Formula	Symmetry	Method	Reflectance (λ = 550 nm) [%]
Ba4PtCu	C2/c, monoclinic	ML-r2SCAN meta-GGA	48.0
Pd2Au3Ga2	C2/m, monoclinic	ML-r2SCAN meta-GGA	58.9
RhAl2Ge	P63/mmc, hexagonal	ML-r2SCAN meta-GGA	53.0
Rh3PtZn2	Pmc21, orthorhombic	ML-r2SCAN meta-GGA	68.2
Ba13Zn35Ag21GeAu5	Cmcm, orthorhombic	ML-r2SCAN meta-GGA	64.0
Ca6TaP2S6	P-3m1, trigonal	ML-r²SCAN+rVV10	20.3
LaAgAl	Imm2, orthorhombic	ML-r²SCAN+rVV10	56.9
ordered ZrGaSi0.75Ge0.25	P4/mmm, tetragonal	ML-r2SCAN meta-GGA	53.1
Ca2YAg6	P6/mmm, hexagonal	ML-r2SCAN meta-GGA	69.3
NbWSi2	I213, cubic	ML-r2SCAN meta-GGA	48.2
SrHf2Sn2	I4/mmm, tetragonal	ML-r2SCAN meta-GGA	46.1
Zn3Pt2In3	P312, trigonal	ML-r2SCAN meta-GGA	64.3
Sr3PbO	Pm-3m, cubic	ML-r2SCAN meta-GGA	36.5
FeZnPtGa	P-1	ML-r2SCAN meta-GGA	55.4
Ti2CuGa3	Fmmm, orthorhombic	ML-r2SCAN meta-GGA	45.8
LaPd4Al6	P-6m2, hexagonal	ML-r2SCAN meta-GGA	56.1
SrLiSi	P21/c, monoclinic	ML-r2SCAN meta-GGA	40.7
HoNbAlGa2Rh	P-62m, hexagonal	ML-r2SCAN meta-GGA	50.7
Sr3Ti10Al13P6Rh3	Imm2, orthorhombic	ML-r2SCAN meta-GGA	50.4
Sr2Mg3Al2Te12Pt3	R3m, rhombohedral	ML-r²SCAN+rVV10	33.9
copper(II) selenide (CuSe)	Fddd, orthorhombic	ML-r²SCAN+rVV10	31.6
Ga6Fe	C2/m, monoclinic	ML-r2SCAN meta-GGA	65.4
Ca2Ni4GeSb3	P-4m2, tetragonal	ML-r2SCAN meta-GGA	41.2
SrCo2Ga2	I4/mmm, tetragonal	ML-r2SCAN meta-GGA	52.3
Ga6AlGe	Pmm2, orthorhombic	ML-r2SCAN meta-GGA	82.9
Mg3Ni8	Immm	ML-r2SCAN meta-GGA	62.5
TiMo2Si6	C222, orthorhombic	ML-r2SCAN meta-GGA	52.0
Hf2Al4SnC4	Amm2, orthorhombic	ML-r2SCAN meta-GGA	44.2
CuTl6Au5	Immm, orthorhombic	ML-r2SCAN meta-GGA	74.6
CeGeOS2	Cmme	ML-r2SCAN meta-GGA	29.4
Ce2CuNiPt	P4/mbm, tetragonal	ML-r2SCAN meta-GGA	53.5
Ho2In3Si2	C2/m, monoclinic	ML-r2SCAN meta-GGA	60.0